Surrogate-model predictions

| Crystal | Space group | System | Theory | Result |
|---|---|---|---|---|
| cubic BAs | F-43m | nearest-neighbour pair of Na on the B sublattice and Ca on the B sublattice | surrogate HSE06 | reaction energy gain for Ca_B(0) + Na_B(0) → Ca_B–Na_B(0) 1.05 eV |
| CuAu-I ordered InGaAs2 | P-4m2 | Be_Ga-F_i pair, an ordered alloy | estimated HSE06 | binding energy of the -1 complex 0.31 eV |
| α-quartz SiO2 | - | nearest-neighbor pair of an extra, interstitial Si atom and C on the Si site | ML-estimated HSE06 | complex binding energy, C_Si(0) + Si_i(-1) + e⁻ → C_Si–Si_i(-2) 3.31 eV |
| zircon (ZrSiO4) | - | first-neighbour pair formed by Be on the Si sublattice and the Si monovacancy | ML-predicted HSE06 | binding energy when E_F lies at mid-gap -1.06 eV |
| HfZrO4 | Pc | substitutional Li on the Zr sublattice paired with Sc replacing a Hf atom, an ordered alloy | estimated HSE06 | charge-conserving binding energy for Li_Zr(-3) + Sc_Hf(-1) → Li_Zr–Sc_Hf(-4) -0.37 eV |
| diamond-cubic Ge | Fd-3m | complex of zinc on the germanium site and an extra, interstitial manganese atom | estimated HSE06 | binding energy (positive if they attract) (Zn_Ge(-2) + Mn_i(+2) → Zn_Ge–Mn_i(0)) 1.46 eV |
| wurtzite AlN | - | one Si atom in place of a host N atom as a nearest neighbour of a single Si atom replacing Al | ML-predicted HSE06 | binding energy evaluated at the valence band's top -1.09 eV |
| crystalline InGaZnO4, with Ga and Zn ordered in rows | - | 1NN complex of the Si_Ga substitutional defect with Nb at a site normally held by In | ML-predicted HSE06 | binding energy (positive if they attract) (Nb_In(+2) + Si_Ga(+1) → Nb_In–Si_Ga(+3)) -0.42 eV |